{"compound": "RaMg₄Fe₅O₁₅", "space_group": "Cmmm", "method": "ML-r2SCAN+U", "TD [K]": 610}
{"compound": "Ti3Mg2Mn2", "space_group": "Cmmm", "method": "ML-r²SCAN", "log-log slope of magnetic moment versus volume": 1.93}
{"compound": "SrFeV(S₂O₇)₂", "space_group": "P1", "method": "ML-r2SCAN+U", "energy offset of the next same-spin conduction band [eV]": 0.38}
{"compound": "ZrScCu₅Sn₉Pd₃", "space_group": "P3̄m1", "method": "ML-r²SCAN", "electrical resistivity times electron mean free path (ρ·λ) for transport along the best axis [×10⁻¹⁶ Ω m²]": 14.3}
{"compound": "K₂CeUO₆", "space_group": "Fm3̄m", "method": "ML-r²SCAN", "electron density-of-states effective mass [m₀]": 45}
{"compound": "Lu₂CrCoO₆", "space_group": "P2₁", "method": "ML-r2SCAN+U", "valence-band separation Ev1 − Ev2 within the VBM spin channel [eV]": 0.006}
{"compound": "HfSnTi₂O₇", "space_group": "C2", "method": "ML-r²SCAN", "maximum shear piezoelectric coefficient d [pC/N]": 84}
{"compound": "Ti₉Al₉Ni₅Ag₆Pd₂", "space_group": "P4/nmm", "method": "ML-r²SCAN", "product of electrical resistivity ρ and carrier mean free path λ [×10⁻¹⁶ Ω m²]": 23.7}